Properties predicted by machine learning (not simulated directly):

- Ga4Fe2O9 [P-3c1]: ML-r2SCAN+U modulus of rigidity 95 GPa
- tetragonal Cu13Zn3 [P4/mmm, no. 123]: ML-r²SCAN modulus of rigidity 47 GPa
- Y2Hf9MgSc3C13 [R-3m]: ML-r²SCAN modulus of rigidity 136 GPa
- orthorhombic ZrGeAl [Pnma, no. 62]: ML-r²SCAN modulus of rigidity 66 GPa
- monoclinic Sc4CrPt5 [C2/m, no. 12]: ML-r²SCAN modulus of rigidity 45 GPa
- monoclinic HfV2C3 [P2/c, no. 13]: ML-r²SCAN modulus of rigidity 198 GPa
- monoclinic Ca4Ba3Ge2N6 [Cm, no. 8]: ML-r²SCAN modulus of rigidity 27 GPa
- Rb4CuMoAs2O12 [P-3m1]: ML-r²SCAN modulus of rigidity 21 GPa
- trigonal LiHf2UTi2N5 [P-3m1, no. 164]: ML-r²SCAN modulus of rigidity 119 GPa
- Zr3AlBN6 [Pm-3m]: ML-r²SCAN modulus of rigidity 126 GPa
- rhombohedral YRhAl5 [R3, no. 146]: ML-r2SCAN+rVV10 modulus of rigidity 67 GPa
- orthorhombic Ta3YSi4 [Pmm2, no. 25]: ML-r²SCAN modulus of rigidity 100 GPa